Properties predicted by machine learning for possibly hypothetical materials (not simulated directly)

| Formula | Space group | Case | Functional | Remark | Ionization potential [eV] |
|---|---|---|---|---|---|
| Fe2SiO4(110) | I-42d | from the bulk band edges | ML-r2SCAN+U | - | 6.02 |
| YTiBe3B9O20(20-1) | C2/c | from the bulk band edges | ML-DFT-r2SCAN | - | 8.14 |
| BiPW2O8F2(021) | C2/m | from the bulk band edges | ML-DFT-r2SCAN | - | 7.60 |
| DyHoErYO6(111) | Ibca | from the bulk band edges | ML-r2SCAN+U | 4f levels left out | 6.21 |
| KNaTeOF6 | P21/c | (010) surface, from the bulk band edges | ML-DFT-HSE06 | - | 9.25 |
| Ba3In2Sb4(10-1) | C2/c | from the bulk band edges | ML-DFT-HSE06 | - | 3.66 |
| KGe2H5(102) | I4/mcm | from the bulk band edges | ML-DFT-HSE06 | - | 4.99 |
| Sr3CrO6(110) | Cmc21 | from the bulk band edges | ML-DFT-HSE06 | - | 5.04 |